# Approximate values from a learned model for possibly hypothetical materials (not simulated directly)

Calculations on CaCu₄Re₄Ge₈ [Pmn2₁, #31] with ML-r2SCAN yield a mean electron effective mass of 1.03 electron masses.

Calculations on Sc3Ir4Fe [P4/mmm] with ML-LDA yield a shear modulus of 89 GPa.

With ML-r2SCAN, we obtain for AuZn [Pm3̄m, #221] a resistivity at 300 K of 9.4 μΩ cm.

Calculations on Lu vacancy diffusion in LuMg₂Pd₃ [Cmmm, #65] (path: the easiest) with ML-r2SCAN on a learned potential's paths yield a migration barrier of 1.17 eV.